Learned estimates of DFT results for known or invented materials:

| formula | symmetry | case | theory | remark | ionization energy [eV] |
|---|---|---|---|---|---|
| ordered MgAl0.75Ga0.25IrS4 | Imma | (011) facet, from the bulk band edges | ML-HSE06 | - | 5.45 |
| CrSiTeO8 | P-1 | (001) facet, from the bulk band edges | ML-r2SCAN | - | 8.85 |
| Te10H12MnN2O6 | C2/c | (010) facet, from the bulk band edges | ML-r2SCAN+rVV10 | - | 4.54 |
| K2NaPbF6 | I4/mmm | (110) surface, from the bulk band edges | ML-HSE06 | - | 6.12 |
| BaSe3 | P-421m | (001) facet, from the bulk band edges | ML-r2SCAN+rVV10 | - | 6.09 |
| Ga2O5Po | P21/c | (100) facet, from the bulk band edges | ML-HSE06 | - | 7.06 |
| Sr3AlO4F | Pnma | (010) surface, from the bulk band edges | ML-HSE06 | - | 4.17 |
| Y2ReO5 | P4/n | (001) surface, from the bulk band edges | ML-HSE06 | - | 5.50 |
| CuK4Si2S7 | P-1 | (010) facet, from the bulk band edges | ML-HSE06 | - | 4.70 |
| V2Ba2SrO8 | R-3 | (0001) facet, from the bulk band edges | ML-r2SCAN | - | 4.99 |
| NbInMg2O6 | R3 | (10-11) facet, from the bulk band edges | ML-HSE06 | - | 7.41 |
| RhInO3 | P21/c | (10-1) facet, from the bulk band edges | ML-HSE06 | - | 5.97 |
| MgTm4O8 | P-1 | (10-1) facet, from the bulk band edges | ML-r2SCAN | 4f levels left out | 5.55 |
| V3BaO9 | C2221 | (010) facet, from the bulk band edges | ML-HSE06 | - | 8.85 |
| C12H14N4 | P-1 | (110) facet, from the bulk band edges | ML-HSE06 | - | 5.82 |
| Mg3B6C8 | P21/c | (001) facet, from the bulk band edges | ML-r2SCAN | - | 3.69 |
| HgGeF5 | P-1 | (02-3) facet, from the bulk band edges | ML-r2SCAN | - | 8.66 |
| SnHgBaTe4 | Fdd2 | (100) facet, from the bulk band edges | ML-HSE06 | - | 5.46 |
| HfBi12O20 | I23 | (110) facet, from the bulk band edges | ML-HSE06 | - | 6.02 |
| Ga2Mg2O5 | P2/m | (001) facet, from the bulk band edges | ML-r2SCAN+U | - | 7.35 |
| In15HgO24 | P-1 | (100) facet, from the bulk band edges | ML-r2SCAN+U | - | 6.34 |
| GaInAlSb3 | Cc | (31-1) facet, from the bulk band edges | ML-HSE06 | - | 4.86 |
| MgBa4Se5 | R-3m | (11-23) facet, from the bulk band edges | ML-r2SCAN+rVV10 | - | 4.49 |
| ordered Ba0.75Ca0.25HCl3 | Imma | (001) facet, from the bulk band edges | ML-HSE06 | - | 8.18 |